Approximate values from a learned model (not calculations):

ML-r²SCAN run on Zr6BCd2 (P-62m) finished: ħω_p = 2.9 eV
ML-r²SCAN+rVV10 run on trigonal PtSe2 (0001)/cubic Ge (100) (remark: this method failed a lab check) finished: work of separation (WoS) = 0.7 J/m2